Neural-network predictions for known or invented materials (not first-principles results).

ML-r2SCAN predicts that Zn2(SeO3)F2 in #62 has a static dielectric constant of 9.